Approximate values: calculated results with some random noise added.

Entry for a Si-on-N antisite in β-silicon nitride: approximate HSE metastable trap level Et − Ev (+/0) = 3.6 eV.
Approximate dielectric-dependent hybrid+SOC predicts the band offset CBM(Ca0.5Pb0.5SnO3) − CBM(Na0.5Ag0.5TaO3) for a Na0.5Ag0.5TaO3/Ca0.5Pb0.5SnO3 heterostructure, strained to NdScO3 (001) (remark: this method failed a lab check: barrier for electrons) to be about 0.14 eV.
Within the approximate r²SCAN approximation, the dopant–vacancy binding energy (positive for a bound pair) for Ta-vacancy-assisted migration of Ta-site Pd in bcc tantalum metal (Im-3m) takes the value about 0.32 eV.
Our approximate r²SCAN with HSE06 band edges estimate of the electron injection barrier for the InGaP2(110)–Sb interface (remark: this method failed a lab check: a barrier's change between two contacts on one III–V crystal; this method failed a lab check: a barrier's change between two nitrides or other such compounds on Si or Ge) is 0.63 eV.
The approximate r²SCAN prediction for the trap level Et − Ev (-/2-) of a complex of a C-for-Si substitution and a missing Si atom in α-quartz silicon dioxide (remark: the host may rearrange around C_Si–v_Si(-1); C_Si–v_Si(-2) has rearranged away from the named sites; the host may rearrange around C_Si–v_Si(-2); C_Si–v_Si(-2) may not be converged; C_Si–v_Si can rearrange into a lower defect) is 3.2 eV.
Estimated band offset CBM(β-Ga2O3) − CBM(β-AlIn0.5Ga0.5O3) for a β-AlIn0.5Ga0.5O3/β-Ga2O3 heterostructure, strained to β-Ga2O3 (−201) (approximate dielectric-dependent hybrid+SOC): about -0.2 eV.
The E_bind (energy released on pairing) for v_Hf′′′′ + v_O^{×} ⇌ (v_Hf-v_O)′′′′ obtained with approximate PBE0 for a complex of a missing Hf atom and a missing O atom in hafnium orthosilicate (I41/amd) (remark: v_Hf–v_O(-4) may not be converged; v_Hf(-4) may not be converged) is 0.91 eV.
Approximate r²SCAN puts the dopant–vacancy binding energy (positive for a bound pair) for Ni-vacancy-assisted migration of Ni-site Si in fcc nickel (Fm-3m) at 0.20 eV.
For the band offset VBM(PbSnO3) − VBM(Sr0.5Ca0.5Zr0.5Sn0.5O3) for PbSnO3/Sr0.5Ca0.5Zr0.5Sn0.5O3 on PbSnO3(001), the approximate dielectric-dependent hybrid+SOC value is 1.1 eV.
As for a complex of a Ge-for-Al substitution and a N self-interstitial in wurtzite aluminum nitride (P63mc), the trap depth Ec − Et (+/0) with approximate HSE comes out at about 4.1 eV.
For a complex of a C-for-O substitution and a C-for-O substitution in monoclinic hafnia (P21/c) (remark: a level of C_O–C_O may be missing), the approximate HSE metastable trap depth Ec − Et (3+/2+) is about 4.78 eV.
Applied to migration of the He interstitial in rutile stannic oxide (P42/mnm, net charge 0), approximate r²SCAN gives the [0 0 1] migration barrier as 0.0 eV.
Question: For gallium occupying germanium or silicon sites at the interface of silicon grown on (001)-oriented Si0.75Ge0.25 (2D concentration of 1.66×10¹⁴ atoms per cm²) (remark: the alloy is an ordered stand-in), what is the ΔE_seg (bulk Si → interface) in approximate HSE? Answer: -0.19 eV.
This section concerns interstitial lithium at the interface of Si0.5Ge0.5 grown on (001)-oriented germanium (2D concentration of 1.55×10¹⁴ atoms per cm²) (remark: the alloy is an ordered stand-in), whose ΔE (interstitial in Ge bulk minus main interface site) in approximate r²SCAN is about 0.0 eV.
If you need the W_sep for I4/m Ti5Te4(110) on P2/c InNbO4(010) (remark: this method failed a lab check: work of separation), approximate r²SCAN+rVV10 gives 1.62 J/m^2.
Checked the approximate HSE ΔE_seg (bulk Si → interface) for an interfacial Ga_Ge or Ga_Si defect in the Si0.5Ge0.5/Si(110) heterostructure (2D concentration of 1.19×10¹⁴ atoms per cm²) (remark: the alloy is an ordered stand-in) and got -0.3 eV.
The energy with respect to the main interfacial site when replacing Si in the silicon interior for Mg in place of Si at the interface of GaP on Si(001) (1.69×10¹⁴ per cm²), according to approximate HSE, is 1.55 eV.
